- HfAlInSe5 (P-4): ML-r²SCAN r2SCAN-calculated ε$_{inf}$ 7.3
- 44.3TiO2–19.8B2O3–35.9SiO2 glass (mol%): ML-r²SCAN+rVV10 (remark: a learned potential made the glass) gravimetric density 2.6 g/cm3